Estimates for ideal, clean interfaces

crystal  functional  remark  ideal work of separation [J m-2]
P21/m ZrSe3(001) on I-42d CuGaS2(110)  ML-r²SCAN+rVV10  -  0.39
Pd (110)/AgAlSe2 (101)  ML-r²SCAN+rVV10  this method failed a lab check: work of separation  2.16
La (001) deposited on ZnTiO3 (10−14)  ML-r²SCAN+rVV10  this method failed a lab check: a work of adhesion's change between two substrates  2.03
Pt5Se4 (001)/SnTe (100)  ML-r²SCAN+rVV10  this method failed a lab check: work of separation  0.88
TiGe2 (010)/NiTe2 (0001)  ML-r²SCAN+rVV10  -  0.95
Cs2O (0001)/PbO (100)  ML-r²SCAN+rVV10  -  0.28
V3Si (100)/Rb2S (110)  ML-r²SCAN+rVV10  this method failed a lab check: work of separation  1
PtSe2 (0001)/La2Pd2O5 (100)  ML-r²SCAN+rVV10  this method failed a lab check: work of separation  0.47
MgAl2C2 (0001)/MgMoN2 (0001)  ML-r²SCAN+rVV10  -  1.27
Fm-3m TaC(100) on Cmcm TaB(010)  ML-r²SCAN+rVV10  -  6.15
Cmcm TaB(001) on I4/mmm Rb2CaH4(001)  ML-r²SCAN+rVV10  this method failed a lab check: work of separation  1.1
ScTe (10-10)/CaMg2Bi2 (0001)  ML-r²SCAN+rVV10  this method failed a lab check: work of separation  0.4
P6322 BaAl2O4(0001) on P42/mnm GeO2(101)  ML-r²SCAN+rVV10  -  2.01
Nb (111)/V3S (101)  ML-r²SCAN+rVV10  -  4.07
Mg (0001) deposited on WSi2 (110)  ML-r²SCAN+rVV10  this method has passed no lab check, and failed one on pairs that react  2.1
Pm-3m TiIr3(110) on Im-3m V(110)  ML-r²SCAN+rVV10  -  6.13